Surrogate-model predictions

When Fe on Hf's site next to interstitial Co in monoclinic HfO2 (space group P21/c) is calculated with ML-estimated HSE06, the binding energy (positive if they attract) (Fe_Hf(-1) + Co_i(+2) → Fe_Hf–Co_i(+1)) is 1.13 eV.
When N on O's site next to Sr on In's site in bixbyite In2O3 (space group Ia-3) is calculated with ML-predicted HSE06, the binding energy (positive if they attract) (between neutral defects) is 1.41 eV.
We ran estimated HSE06 on the Be–Sc complex (Be_i–Sc_Ce) in ceria (CeO2) and found that its binding energy (positive if they attract) (Sc_Ce(-1) + Be_i(+1) → Sc_Ce–Be_i(0)) is 0.88 eV.
We ran ML-estimated HSE06 on the Ru–Li complex (Ru_Si–Li_Si) in diamond cubic silicon (space group Fd-3m) and found that its binding energy (positive if they attract) (Li_Si(-1) + Ru_Si(+1) → Li_Si–Ru_Si(0)) is 1.82 eV.
We ran ML-HSE06 on P on O's site next to interstitial Cl in β-Ga2O3 (space group C2/m) and found that its binding energy (positive if they attract) (between neutral defects) is 1.52 eV.
We ran estimated HSE06 on the O–Te complex (O_i–Te_O) in A-type lanthanum oxide and found that its binding energy (positive if they attract) (Te_O(0) + O_i(0) → Te_O–O_i(0)) is 1.27 eV.
When the F–As complex (F_i–As_O) in rock-salt magnesium oxide is calculated with ML-predicted HSE06, the binding energy (positive if they attract) (Fermi level at the conduction band's bottom) is 0.03 eV.
We ran surrogate HSE06 on the Mg–Be complex (Mg_Zr–Be_Zr) in monoclinic zirconia (space group P21/c) and found that its binding energy (positive if they attract) (Be_Zr(0) + Mg_Zr(0) → Be_Zr–Mg_Zr(0)) is 1.4 eV.
We ran estimated HSE06 on Mn on Al's site next to Re on Al's site in θ-Al2O3 (space group C2/m) and found that its binding energy (positive if they attract) (Mn_Al(-1) + Re_Al(+1) → Mn_Al–Re_Al(0)) is 0.89 eV.
When the Mn–Li complex (Mn_i–Li_Zn) in wurtzite zinc oxide is calculated with estimated HSE06, the binding energy (positive if they attract) (Li_Zn(-1) + Mn_i(+3) → Li_Zn–Mn_i(+2)) is 2.5 eV.
When the K–C complex (K_Si–C_O) in quartz (silica) (space group P3221) is calculated with estimated HSE06, the binding energy (positive if they attract) (C_O(+2) + K_Si(0) → C_O–K_Si(+2)) is 8.33 eV.
We ran surrogate HSE06 on Lu on Zn's site next to interstitial Cu in zinc-blende ZnS (space group F-43m) and found that its binding energy (positive if they attract) (between neutral defects) is 1.52 eV.
We ran ML-estimated HSE06 on Be on B's site next to K on B's site in h-BN (space group P63/mmc) and found that its binding energy (positive if they attract) (Be_B(0) + K_B(0) → Be_B–K_B(0)) is 1.96 eV.
When the Cl–Ga complex (Cl_i–Ga_Ti) in rutile (titanium dioxide) is calculated with surrogate HSE06, the binding energy (positive if they attract) (Ga_Ti(-1) + Cl_i(0) → Ga_Ti–Cl_i(-1)) is 0.27 eV.
When the Ni–vacancy complex (Ni_i–v_Te) in zinc telluride (ZnTe) (space group F-43m) is calculated with estimated HSE06, the binding energy (positive if they attract) (between neutral defects) is 0.69 eV.
We ran ML-estimated HSE06 on the Na–Ca complex (Na_Sr–Ca_Sr) in tetragonal strontium titanate and found that its binding energy (positive if they attract) (Ca_Sr(0) + Na_Sr(-1) → Ca_Sr–Na_Sr(-1)) is -0.18 eV.